Estimates, from a fitted model

compound | ML-estimated Debye θ [K]
ordered KSb0.5P0.5 = 188
CoH12S2O12 = 395
H4C6O3N4 = 299
BaGe2Ru2 = 256
Lu6Se2Sn (Immm) = 210
NbTaPr0.3Ti0.7 = 214
LaPSi3 = 411
IBr3 (P-1) = 112